Formula, Symmetry, System, Theory, Result
Tl8FeAuSe2S6, Pnma, at 300 K, ML-r²SCAN+rVV10, median relaxation time of heat-carrying phonons 6.5 ps
ZrUF6, R-3m, -, ML-r²SCAN+U, highest Γ-point LO phonon wavenumber 574 cm-1